Read every value below as a machine-learned estimate of what the stated method would give, not as a calculation or measurement. Some random noise has been added.

Note on Cr on the Al sublattice next to an interstitial F atom in α-Al2O3: pair binding energy (energy of the isolated neutral defects minus that of the neutral pair) with ML-HSE06 is about 2.47 eV.
Density functional theory with ML-HSE06 puts the binding energy (separated minus paired, all defects neutral) for a pair of adjacent defects in Si (Fd-3m) comprising one Li atom in place of a host Si atom and Be substituting for Si at 1.5 eV.
The interfacial dopant segregation energy obtained with ML-r2SCAN for S substituting for Si at an interface site in the Hf5Ge3 (Mn5Si3 type)/Si(111) stack (remark: an idealized interface) is -3.1 eV.
This section concerns a layer of Ni(001) on a substrate of RuO2(110) (rutile structure) with 5.1e14 atoms/cm² of N sandwiched between them (remark: this method has passed no lab check, and failed one on pairs that react), whose work of separation (relaxed, with the impurity staying on whichever surface gives the lower energy) in ML-r2SCAN+rVV10 is 2.1 J/m2.
With the ML-r2SCAN functional, the segregation energy (best interface site versus semiconductor bulk, negative values favour pile-up) for substitutional In on the Si site placed at the alpha-FeSi2-on-Si(001) interface (remark: an idealized interface) works out to -1.7 eV.
Within ML-r2SCAN+rVV10, the relaxed separation work (lower of the values for leaving the impurity on the film or on the substrate) for Cu(111) deposited over an amount of B equivalent to 0.40 ML on NaTaO3(010) (orthorhombic perovskite structure) (remark: this method failed a lab check: a work of adhesion's change between two substrates) comes to about 0.92 J/m².
With exchange and correlation described by ML-HSE06, the binding energy (separated minus paired, all defects neutral) for one Ti atom in an interstitial position directly beside the Sb-on-Ti substitution in rutile TiO2 is -0.4 eV.
Note that the ML-HSE06 interstitial detachment energy (cost of moving the added interstitial far from the cluster, all species neutral) for an interstitial Fe atom bound to the Ga2V cluster in Ge is 2.7 eV.
The value we adopt for the ML-HSE06 neutral-interstitial binding energy of Ge containing Hf at an interstitial site attached to the vacancy-dopant cluster N4V is about 3.55 eV.
For the Sb_Zr substitutional defect adjacent to an interstitial F atom in monoclinic ZrO2, the neutral-pair binding energy (positive when the pair is more stable than its separate neutral parts) at the ML-HSE06 level of theory is 4.0 eV.
When an overlayer of Au(111) on Nb2O5(111) (B-type pentoxide structure) with Cl at 12.9 atoms per nm² at the buried interface (remark: this method failed a lab check: a work of adhesion's change between two substrates) is treated with ML-r2SCAN+rVV10, the relaxed interfacial work of separation is about 0.4 J/m2.
With the ML-r2SCAN functional, the dopant segregation energy (positive if the dopant prefers the semiconductor interior to every interface site) for the ScGe/Si(001) interface with an interstitial Co atom (remark: an idealized interface) works out to -2.2 eV.
The entry for a defect pair in SiGe with Ca at a site normally held by Si next to the Cu_i defect records the ML-HSE06 neutral complex binding energy as 1.88 eV.
For a layer of Al3Sc(111) on a substrate of PtCoO2(01-12) (delafossite structure) with 11.6 H atoms per square nanometre sandwiched between them (remark: this method has passed no lab check, and failed one on pairs that react), the impurity-modified work of separation expected from ML-r2SCAN+rVV10 is 2.1 J/m2.
Q: What is the ML-HSE06 trap binding energy (last interstitial only, all species neutral, positive if trapped) for a complex of one vacancy and three As on adjoining lattice sites in germanium with an extra vanadium atom between lattice sites attached? A: about 2.7 eV.
ML-r2SCAN predicts the interfacial segregation energy (energy at the preferred interface site, taking the semiconductor interior as zero) for one Zn atom in an interstitial position where YIn3 (relaxed from COD 1539399) meets Si(110) (remark: an idealized interface) to be -2.4 eV.
